Ru₂CuO₆ in P4₂/mnm, no. 136 by ML-r2SCAN → predicted band gap 0.00 eV
Hf7Zr3Pt14O48 in C2/m, (401) surface by ML-r2SCAN → surface energy 1.54 J/m²
TiAl2 on β-Ga2O3(100) by ML-r2SCAN → interface energy -2.19 J/m²
W₂Y₂C₃ in C2/m, no. 12 by ML-r2SCAN → predicted band gap 0.00 eV